Machine-learning estimates, not calculations

Task: estimate the ML-estimated r2SCAN+rVV10 result for hexagonal Zn(0001) grown on orthorhombic SnS(100) (remark: this method failed a lab check: work of separation).
Answer: work of separation 0.58 J/m²

Q: What does ML-estimated r2SCAN+rVV10 give for B2 NdCd(110) grown on rhombohedral BiFeO3(11-20) (remark: this method failed a lab check: work of separation)?
A: The work of separation is 3.51 J/m².

Task: estimate the ML-estimated r2SCAN+rVV10 result for cubic Laves phase ZrW2(110) grown on orthorhombic In4Te3(010) (remark: this method failed a lab check: work of separation).
Answer: work of separation 2.09 J/m²

Task: estimate the ML-estimated r2SCAN+rVV10 result for orthorhombic perovskite NaMgF3(001) grown on TiO2(100) [P42/mnm].
Answer: work of separation 1.42 J/m²

Task: estimate the ML-estimated r2SCAN+rVV10 result for R-3 ZnPdF6(01-12) on Pnma La2TiO5(001).
Answer: work of separation 1.21 J/m²

Q: What does ML-estimated r2SCAN+rVV10 give for tetragonal Sn(101) grown on tetragonal AgInSe2(101) (remark: this method failed a lab check: work of separation)?
A: The work of separation is 0.68 J/m².

Q: What does ML-estimated r2SCAN+rVV10 give for orthorhombic PdSi(011) grown on hexagonal MoC(11-20)?
A: The work of separation is 3.01 J/m².

Q: What does ML-estimated r2SCAN+rVV10 give for CrSi2-type TaGe2(10-10) grown on cubic InSb(100) (remark: this method failed a lab check: work of separation)?
A: The work of separation is 1.59 J/m².

Q: What does ML-estimated r2SCAN+rVV10 give for P4132 Ta3Al2C(110) on P-6m2 MoC(11-20)?
A: The work of separation is 4.19 J/m².

Q: What does ML-estimated r2SCAN+rVV10 give for cubic ZrN(100) grown on tetragonal TiAl(001)?
A: The work of separation is 3.12 J/m².

Task: estimate the ML-estimated r2SCAN+rVV10 result for Sr(001) on N-ended TaN(0001) (tungsten carbide structure) (remark: this method has passed no lab check, and failed one on pairs that react).
Answer: work of separation 3.38 J/m²

Task: estimate the ML-estimated r2SCAN+rVV10 result for L12 VRh3(110) grown on tetragonal LaCuOSe(101) (remark: this method failed a lab check: work of separation).
Answer: work of separation 2.1 J/m²

Q: What does ML-estimated r2SCAN+rVV10 give for cubic LaS(100) grown on hexagonal PtSn(10-11)?
A: The work of separation is 2.06 J/m².

Q: What does ML-estimated r2SCAN+rVV10 give for hexagonal Ti(10-11) grown on face-centered cubic Pb(100)?
A: The work of separation is 2.25 J/m².

Task: estimate the ML-estimated r2SCAN+rVV10 result for P6/mmm YGa2(11-20) on P4/mmm Sr2Nb5O9(001).
Answer: work of separation 1.45 J/m²

Q: What does ML-estimated r2SCAN+rVV10 give for Pnma GeSe(001) on P-3m1 CaMg2As2(0001)?
A: The work of separation is 0.4 J/m².

Task: estimate the ML-estimated r2SCAN+rVV10 result for the Pb(001)/Sr-terminated SrZrO3(101) interface (remark: this method failed a lab check: a work of adhesion's change between two substrates).
Answer: work of separation 0.6 J/m²

Task: estimate the ML-estimated r2SCAN+rVV10 result for tetragonal Ti5Se4(100) grown on cubic Mg2Sn(110) (remark: this method failed a lab check: work of separation).
Answer: work of separation 0.63 J/m²

Task: estimate the ML-estimated r2SCAN+rVV10 result for Fm-3m La(100) on P21/c Ba2TiO4(001) (remark: this method failed a lab check: work of separation).
Answer: work of separation 1.09 J/m²

Task: estimate the ML-estimated r2SCAN+rVV10 result for orthorhombic Nb2C(100) grown on hexagonal AlB2(10-12).
Answer: work of separation 3.66 J/m²

Q: What does ML-estimated r2SCAN+rVV10 give for P63/mmc InGaO3(0001) on Pnma Ca3SiO(110)?
A: The work of separation is 2 J/m².

Q: What does ML-estimated r2SCAN+rVV10 give for cubic PbTiO3(110) grown on orthorhombic Pb3O4(100)?
A: The work of separation is 1.09 J/m².

Task: estimate the ML-estimated r2SCAN+rVV10 result for Pm-3m Ba3SnO(110) on Fm-3m Rh(110).
Answer: work of separation 1.91 J/m²

Task: estimate the ML-estimated r2SCAN+rVV10 result for orthorhombic Cr3C2(101) grown on hexagonal WSe2(0001) (remark: this method failed a lab check: work of separation).
Answer: work of separation 0.92 J/m²

Task: estimate the ML-estimated r2SCAN+rVV10 result for orthorhombic Zr3AlN(001) grown on hexagonal Ru2B3(10-11).
Answer: work of separation 4.3 J/m²

Q: What does ML-estimated r2SCAN+rVV10 give for Fm-3m ZrC(100) on Cmce P(010) (remark: this method failed a lab check: work of separation)?
A: The work of separation is 0.71 J/m².

Q: What does ML-estimated r2SCAN+rVV10 give for B2 NdHg(110) grown on SiO2(001) [I-42d] (remark: this method failed a lab check: work of separation)?
A: The work of separation is 2.26 J/m².

Task: estimate the ML-estimated r2SCAN+rVV10 result for tetragonal WSi2(101) grown on bct Pa(110).
Answer: work of separation 3.73 J/m²

Q: What does ML-estimated r2SCAN+rVV10 give for Fm-3m ZrN(100) on Pm-3m LaPb3(110)?
A: The work of separation is 1.22 J/m².

Q: What does ML-estimated r2SCAN+rVV10 give for orthorhombic BaAg2(011) grown on trigonal Er2O2Se(01-11) (remark: this method failed a lab check: work of separation)?
A: The work of separation is 0.91 J/m².

Task: estimate the ML-estimated r2SCAN+rVV10 result for Pnma LaRhO3(100) on P42/mnm ZnF2(100).
Answer: work of separation 1.8 J/m²

Task: estimate the ML-estimated r2SCAN+rVV10 result for Ag(111) on LiYF4(112) (scheelite structure) (remark: this method failed a lab check: a work of adhesion's change between two substrates).
Answer: work of separation 0.37 J/m²